Approximate values: calculated results with some random noise added.

In approximate r²SCAN+rVV10 with HSE06 band edges, the Ev(HfNBr) - Ev(WTeSe) associated with the 2D heterostructure WTeSe/HfNBr (remark: this method failed a lab check: barrier for holes) is about -1.73 eV.
Using approximate hybrid DFT (HSE06), we find that the metastable E(2−/3−) - E_VBM for F replacing O next to C replacing O in ferroelectric orthorhombic hafnium oxide is 5.81 eV.
The entry for a Si self-interstitial next to a P substitutional in Si (silicon) (remark: P_Si–Si_i(0) has rearranged away from the named sites; P_Si–Si_i(-1) has rearranged away from the named sites) records the approximate DFT (r2SCAN) E(0/−) - E_VBM as about 0.58 eV.
For the segregation energy per point defect for a Σ27(115) cobalt grain boundary with oxygen occupying interstice 1, the approximate r²SCAN (Ansatz, mesh ang: 45) value is about -1.09 eV.
Going by approximate PBE0, the binding energy Eb for P_Si^{•} + Ti_Si^{×} → (P_Si–Ti_Si)^{•} (energy cost of separating the pair) for Ti replacing Si next to P replacing Si in beta-silicon nitride (P6_3/m) should be 0.23 eV.
Note that the approximate DFT (r2SCAN) E(2−/4−) - E_VBM for Zn replacing Al next to Ge replacing Al in α-alumina (remark: some electrons of Ge_Al–Zn_Al(-4) may be the host's own; Ge_Al–Zn_Al(-4) may not be converged) is about 7.9 eV.
Modelling interstitial vanadium diffusion in In2O3 (indium oxide) (Ia-3, bixbyite, q = +3, unpaired electrons: 2) with approximate hybrid DFT (HSE06), one finds that the Em (3D) is 1.76 eV.
